According to ML-r2SCAN with HSE06 band edges, a Si self-interstitial in triclinic Ca5Si3O11 (space group P-1) (in the growth regime where the defect forms most readily) (remark: further charges may be stable) has an E_form (E_F at midgap) of 2.86 eV.

According to ML-r2SCAN+rVV10 with HSE06 band edges, substitutional Ho on the Sr site in orthorhombic Sr3SiO (space group Pnma) (remark: further charges may be stable; 4f levels left out) has a (1+/0) charge transition level above the VBM of 0.70 eV.

At the ML-HSE level, Hf on Ac's site in NaAcAg2Se3 (space group Aem2) (remark: further charges may be stable) shows a (0/1−) charge transition level above the VBM of 1.85 eV.

At the ML-HSE level, Na4BaBi2 (space group R-3m) shows a predicted E_g of 0.71 eV.

According to ML-r2SCAN+U+rVV10, the (11-20) surface plane of hexagonal NiTeO4 (space group P63mc) has a VBM depth below vacuum of 7.54 eV.

At the ML-r2SCAN+rVV10 level, a film of SnO(001) on SiO2(110) [I-42d] (remark: this method failed a lab check) shows an interfacial work of separation of 1.04 J/m².

At the ML-r2SCAN+rVV10 level, triclinic C4H7N5O (space group P-1) shows an effective mass (holes) of 6.6 m_e.

At the ML-r²SCAN level, the Fe3Si/Si(111) interface, with In segregated at the interface shows an interfacial energy of 1.73 J/m².